Estimates for ideal, clean interfaces

LaS(100)/Mo$_3$B$_2$(201) interface
functional: estimated r2SCAN+rVV10
ideal work of separation (W$_{sep}$): 1.9 J m⁻²